- Gd2SiCl2 (space group Cc): ML-r²SCAN+rVV10 hole eff. mass 1.4 m0
- PdBi2/ML GaTe junction: ML-r²SCAN+rVV10 with HSE06 band edges (remark: this method failed a lab check) Schottky barrier to the conduction band 0.4 eV